All values below are estimates from a machine-learned model of what the named method would give, not calculations or measurements. Some random noise has been added.

With the ML-r2SCAN functional, the relaxed work of separation for an interface holding 12.1 atoms of oxygen per square nanometre between Ru(0001) and Ta2C(01-12) (anti-CdI2 structure) (remark: not checked against measurements) works out to 0.9 J/m².
ML-r2SCAN | the VN/Si(110) heterointerface hosting an interstitial fluorine atom (remark: an idealized interface) | interface segregation energy (referenced to the dopant inside the semiconductor, negative if the best interface site attracts it) | -1.28 eV
For reference, the ML-HSE06 interstitial-to-cluster binding energy for the vacancy-dopant cluster SnV in Si after capturing an interstitial platinum atom (remark: all defects neutral) is 4.2 eV.
When Ti-terminated Ti2SnC(0001) (211 MAX structure) covered first with carbon at a dose of 6.8e14 cm^-2 and then with Sb(0001) (remark: not checked against measurements) is treated with ML-r2SCAN, the work of separation (relaxed separated slabs minus the joined interface, per unit area, with the impurity on its preferred side) is 0.7 J/m².
Going by ML-HSE06, the binding energy (positive if they attract) (between neutral defects) for the molybdenum-niobium pair (Mo_{Al}–Nb_{i}) in corundum (aluminum oxide) should be 4.04 eV.
Going by ML-HSE06, the binding energy (positive if they attract) (between neutral defects) for Te on O's site next to interstitial Cr in β-Ga2O3 (C2/m) should be about -0.8 eV.
[ML-HSE06] The association energy for neutral pair from neutral constituents (positive = bound) for an As–F defect pair (As_Si–Fᵢ) in zinc-blende SiGe (an ordered alloy) is 1.4 eV.
